{"compound": "amorphous Si63Mg22Ta9Ti6 oxide", "method": "ML-hybrid DFT (HSE06)", "remark": "a learned potential made the glass", "estimated electronic band gap taking tail states into account [eV]": 4.66}